Rough figures, taken from calculations and perturbed at random.

In this work, the migration barrier (in all three dimensions) for vacancy-assisted diffusion of substitutional Cu on Cd sites in cadmium telluride CdTe (2- charge state, unpaired electrons: 1) at the approximate DFT-r2SCAN level is 1.1 eV.
We report the approximate DFT-HSE06 binding energy (positive if they attract) (In_Si(-1) + Si_i(+2) → In_Si–Si_i(+1)) for the complex formed by substitutional In and a Si self-interstitial in Si as about 2.08 eV.
The entry for the complex formed by a Li dopant on an Al site and an O dopant on a N site in aluminum nitride AlN records the approximate DFT-HSE06 binding energy (positive if they attract) (Fermi level at mid-gap) as about 2.2 eV.
For W on Hf's site in monoclinic HfO2 (P21/c) (remark: some electrons of W_Hf(-3) may be the host's own), the transition level above valence band (-1/-3) expected from approximate DFT-r2SCAN is about 5.3 eV.
The segregation energy (from the interior of In0.5Al0.5As) for Cd replacing Al, Ga or In at the interface of In0.5Al0.5As grown on (001) In0.5Ga0.5As (1.44×10¹⁴ atoms/cm²), according to approximate DFT-r2SCAN, is -0.1 eV.
Method: approximate r2SCAN+rVV10; property: unrelaxed work of separation; structure: the Sb(01-12)/1L Bi2Te3 contact; value: 0.46 J/m².
In the approximate DFT-r2SCAN description of Ag hopping between interstitial positions in hexagonal BN (P63/mmc, neutral charge state, unpaired electrons: 1), the migration barrier (within the (0 0 1) plane) is 0.3 eV.
The binding energy (positive if they attract) (between neutral defects) that approximate DFT-HSE06 assigns to the complex formed by a Sn dopant on a Hf site and a Sn dopant on a Hf site in monoclinic HfO2 (P21/c) is 0.4 eV.
With approximate r2SCAN+rVV10 with HSE06 band edges, the electron barrier from the lower sheet into the upper for a vertical PtSSe/MoxW1−xS2 (x = 0.5) heterostructure of monolayers is 0.2 eV.
When the P impurity occupying Si site 5 in layer 1 of an amorphous Ti0.50Si0.50 contact to Si (1 Ti and 4 Si neighbors, wide sample 6) is treated with approximate HSE06 (VASP, unrelaxed), the segregation energy from the bulk is -0.4 eV.
Q: What is the approximate r2SCAN+rVV10 with HSE06 band edges hole barrier from the lower sheet into the upper for a vertical WTe2/WSi2N4 heterostructure of monolayers (remark: this method failed a lab check: barrier for holes)? A: about -1.35 eV.
We consider S on Si's site next to interstitial N in diamond cubic Si (Fd-3m), for which the approximate DFT-HSE06 binding energy (positive if they attract) (S_Si(+1) + N_i(-1) → S_Si–N_i(0)) is 1.7 eV.
For Cr hopping between interstitial positions in 3C-CSi (F-43m, 1+ charge state, unpaired electrons: 5), the approximate DFT-r2SCAN migration barrier (in all three dimensions) is 3.18 eV.
The approximate DFT-r2SCAN number for the binding energy (positive if they attract) (Li_Zn(-1) + Si_Zn(+2) → Li_Zn–Si_Zn(+1)) of the complex formed by a Li dopant on a Zn site and a Si dopant on a Zn site in zinc oxide ZnO (remark: Li_Zn probably holds its hole too weakly here) is about 0.9 eV.
For a vertical ZrSeS/WS2 heterostructure of monolayers (remark: this method failed a lab check: barrier for holes), the approximate r2SCAN+rVV10 with HSE06 band edges hole barrier from the lower sheet into the upper is 0.7 eV.
Approximate r2SCAN with HSE06 band edges puts the electron barrier for ScPt in contact with In2AsP(110) (remark: this method failed its lab check) at -0.5 eV.
The approximate DFT-HSE06 functional places the segregation energy (from the interior of In0.5Ga0.5P) for substitutional Bi on the P site at the In0.5Al0.5P/In0.5Ga0.5P(001) interface (1.55×10¹⁴ atoms/cm²) at about -0.01 eV.
